Properties predicted by machine learning for possibly hypothetical materials (not calculations).

[ML-HSE06 hybrid DFT] monoclinic CsTi(SO4)2·H2O (P21/m, monoclinic): predicted band gap = 3.40 eV
[ML-HSE06 hybrid DFT] trigonal TmCu3I3Cl3 (P-31m, trigonal) (remark: 4f levels left out): predicted band gap = 3.10 eV